| crystal | symmetry | system | method | remark | result |
|---|---|---|---|---|---|
| SrCaSn | Pnma | lithium atom occupying a calcium lattice site (Li_Ca), in the growth that favours it most | ML-r²SCAN with HSE06 band edges | further charges may be stable | midgap formation energy 0.18 eV |
| Mg3P2 | P42/nmc | O on P's site, in the growth that favours it most | ML-r²SCAN+rVV10 with HSE06 band edges | further charges may be stable | midgap formation energy 1.51 eV |
| ZnGe2I6 | Fdd2 | Te on I's site | an ML model of the study of a defect (r²SCAN+rVV10, against HSE06's band edges, with one trapped carrier's self-interaction removed) | further charges may be stable | ΔE_f of the defect at midgap under optimal growth conditions for its formation 0.23 eV |
| Ba3SnAuO6 | P21 | interstitial Cu | an ML model of the study of a defect (r²SCAN, against HSE06's band edges, with one trapped carrier's self-interaction removed) | further charges may be stable | ΔE_f of the defect at midgap under optimal growth conditions for its formation 1.94 eV |
| CuSrGaSe3 | Cm | copper-on-gallium antisite (Cu_Ga), in the growth that favours it most | ML-r²SCAN with HSE06 band edges | further charges may be stable | midgap formation energy -0.03 eV |
| GeSi2Se6 | C2/c | selenium vacancy (V_Se), in the growth that favours it most | ML-r²SCAN+rVV10 with HSE06 band edges | further charges may be stable | midgap formation energy 1.11 eV |
| Cs2MgGeS4 | I-4 | S vacancy, in the growth that favours it most | ML-r²SCAN with HSE06 band edges | further charges may be stable | midgap formation energy 1.32 eV |
| Ag3SbS4 | Pmn2_1 | hydrogen at an interstitial site (H_i) | an ML model of the study of a defect (r²SCAN, against HSE06's band edges) | further charges may be stable | ΔE_f of the defect at midgap under optimal growth conditions for its formation 0.96 eV |
| Th2Se5 | Pbcn | As on Se's site, in the growth that favours it most | ML-r²SCAN with HSE06 band edges | further charges may be stable | midgap formation energy 0.47 eV |
| BaCa(CO3)2 (barium calcium carbonate) | P321 | sodium atom occupying a calcium lattice site (Na_Ca), in the growth that favours it most | ML-r²SCAN with HSE06 band edges | further charges may be stable | midgap formation energy -0.75 eV |
| KCaF3 | Pnma | La on Ca's site, in the growth that favours it most | ML-r²SCAN with HSE06 band edges | further charges may be stable | midgap formation energy -2.19 eV |
| CoGeTe | Pbca | iodine atom occupying a tellurium lattice site (I_Te), in the growth that favours it most | ML-r²SCAN with HSE06 band edges | further charges may be stable | midgap formation energy 1.47 eV |
| InAl7O12 | P-1 | Al on In's site, in the growth that favours it most | ML-r²SCAN with HSE06 band edges | further charges may be stable | midgap formation energy -0.11 eV |
| SrNiO3 (strontium nickelate) | P6_3/mmc | nitrogen atom occupying an oxygen lattice site (N_O), in the growth that favours it most | ML-r²SCAN with HSE06 band edges | further charges may be stable | midgap formation energy 3.56 eV |
| Zn2GeSiAs4 | I-4 | Ge vacancy, in the growth that favours it most | ML-r²SCAN with HSE06 band edges | further charges may be stable | midgap formation energy 2.09 eV |
| SbSiTe3 | R-3 | Se on Te's site, in the growth that favours it most | ML-r²SCAN+rVV10 with HSE06 band edges | further charges may be stable | midgap formation energy 0.10 eV |
| FeAsTe | P2_1 | arsenic vacancy (V_As), in the growth that favours it most | ML-r²SCAN with HSE06 band edges | further charges may be stable | midgap formation energy 1.72 eV |
| Zn2SnSiP4 | I-4 | N on Si's site, in the growth that favours it most | ML-r²SCAN with HSE06 band edges | further charges may be stable | midgap formation energy 3.40 eV |
| Ba2ZnB2S6 | C2/m | zinc vacancy (V_Zn), in the growth that favours it most | ML-r²SCAN+rVV10 with HSE06 band edges | further charges may be stable | midgap formation energy 0.49 eV |
| Al2Ge2O7 | C2/c | Nd on the Ge site, optimal growth conditions for forming the defect | ML-r²SCAN with HSE06 band edges | further charges may be stable | midgap formation energy 3.13 eV |
| C13H12ClN3O3S | P-1 | carbon-on-chlorine antisite (C_Cl), in the growth that favours it most | ML-r²SCAN with HSE06 band edges | further charges may be stable | midgap formation energy 2.58 eV |
| BeCdSe2 | P-4m2 | selenium-on-cadmium antisite (Se_Cd), in the growth that favours it most | ML-r²SCAN+rVV10 with HSE06 band edges | further charges may be stable | midgap formation energy 1.36 eV |
| Ca4Si2O7I2 | P2_1/c | iodine-on-oxygen antisite (I_O), in the growth that favours it most | ML-r²SCAN with HSE06 band edges | further charges may be stable | midgap formation energy 2.79 eV |
| ZnInAsSe | R3m | arsenic-on-zinc antisite (As_Zn), in the growth that favours it most | ML-r²SCAN with HSE06 band edges | further charges may be stable | midgap formation energy 1.53 eV |
| Li5AlO4 (pentalithium aluminate) | Pbca | fluorine atom occupying an oxygen lattice site (F_O), in the growth that favours it most | ML-r²SCAN with HSE06 band edges | further charges may be stable | midgap formation energy -0.04 eV |
| Sc2Te3O12 | Pbcn | chlorine atom occupying a tellurium lattice site (Cl_Te), in the growth that favours it most | ML-r²SCAN with HSE06 band edges | further charges may be stable | midgap formation energy 3.84 eV |
| SiZrO4 | P-1 | arsenic atom occupying a silicon lattice site (As_Si), in the growth that favours it most | ML-r²SCAN with HSE06 band edges | further charges may be stable | midgap formation energy 0.76 eV |
| ScIn5Al6O18 | Pmc21 | Mg on In's site, in the growth that favours it most | ML-r²SCAN with HSE06 band edges | further charges may be stable | midgap formation energy 0.41 eV |
| ScPSe3S | P-1 | tin atom occupying a sulfur lattice site (Sn_S), in the growth that favours it most | ML-r²SCAN+rVV10 with HSE06 band edges | further charges may be stable | midgap formation energy 1.92 eV |
| ScInO3 | R3c | hydrogen at an interstitial site (H_i) | an ML model of the study of a defect (r²SCAN, against HSE06's band edges) | further charges may be stable | ΔE_f of the defect at midgap under optimal growth conditions for its formation 0.30 eV |
| anti-K2NiF4-type Ca4Bi2O | - | chlorine atom occupying an oxygen lattice site (Cl_O), in the growth that favours it most | ML-r²SCAN+rVV10 with HSE06 band edges | further charges may be stable | midgap formation energy 0.56 eV |
| Li2MgSi | P-43m | cobalt atom occupying a magnesium lattice site (Co_Mg), in the growth that favours it most | ML-r²SCAN with HSE06 band edges | further charges may be stable | midgap formation energy 1.12 eV |